{"compound": "Ge/Ge0.96875Sn0.03125 on GaAs(110)", "method": "ML-HSE06+SOC", "remark": "this method failed a lab check", "band offset VBM(Ge) − VBM(Ge0.96875Sn0.03125) [eV]": -0.08}
{"compound": "amorphous Ag12Te18Se70", "method": "ML-r²SCAN with HSE06's shift", "remark": "a learned potential made the glass; this method failed a lab check", "predicted optical band gap (Tauc) [eV]": 0.75}
{"compound": "RaPdTeO6", "space_group": "P312", "method": "ML-r²SCAN+rVV10", "B_0 [GPa]": 103}
{"compound": "film of CuMnAs (001) on Ca3WO6 (001)", "method": "ML-r²SCAN+rVV10 with HSE06 band edges", "remark": "this method failed a lab check", "electron injection barrier [eV]": 0.77}
{"compound": "Ir", "space_group": "Fm-3m", "system": "dilute solid solution of ruthenium", "method": "ML-r2SCAN", "E_sol relative to the pure solute element [eV]": -0.16}
{"compound": "RuPt3O8", "space_group": "Immm", "method": "ML-r2SCAN", "average linear thermal expansion coefficient at 300 K [×10⁻⁶ K⁻¹]": 3.7}
{"compound": "Zr5Ta5Al8C2", "space_group": "Amm2", "system": "(001) slab", "method": "ML-r2SCAN", "surface energy σ [J/m2]": 2.17}
{"compound": "In0.25Al0.375Ga0.375As/In0.4375Al0.375Ga0.1875As on GaAs(001)", "method": "ML-HSE06+SOC", "remark": "this method failed a lab check", "band offset CBM(In0.4375Al0.375Ga0.1875As) − CBM(In0.25Al0.375Ga0.375As) [eV]": -0.13}
{"compound": "Co2VO3(AsO4)", "space_group": "Cm", "method": "ML-r²SCAN+U", "remark": "without LO-TO splitting", "highest-frequency Γ mode without LO–TO splitting [cm-1]": 944}
{"compound": "Zn2TiO4", "space_group": "R-3", "system": "Ti_Zn + Zn_Ti antisite pair, charge: 0", "method": "ML-r2SCAN", "total energy change on exchanging the positions of two nearby atoms [eV]": 1.64}
{"compound": "Li2PrScO4", "space_group": "I-42m", "system": "(001) slab", "method": "ML-r2SCAN", "remark": "4f levels left out", "ionization potential [eV]": 4.90}
{"compound": "Al2S3", "space_group": "R-3c", "system": "Nd on Al's site, in the growth that favours it most", "method": "ML-r²SCAN with HSE06 band edges", "remark": "further charges may be stable", "defect formation energy at mid-gap [eV]": 2.25}
{"compound": "ZnNb2Ir3Sb3", "space_group": "Cc", "method": "ML-r2SCAN", "effective mass of electrons [m0]": 0.56}
{"compound": "TlOsO4F", "space_group": "C2/m", "method": "ML-HSE06", "predicted band gap [eV]": 2.74}
{"compound": "LaYO3", "space_group": "R-3", "system": "O_Y center", "method": "ML-HSE06", "remark": "further charges may be stable", "acceptor ionization energy (−/0) [eV]": 1.70}
{"compound": "CsH (100) on a NaF (100) substrate", "method": "ML-r²SCAN+rVV10", "remark": "this method failed a lab check", "interface separation energy [J/m2]": 0.26}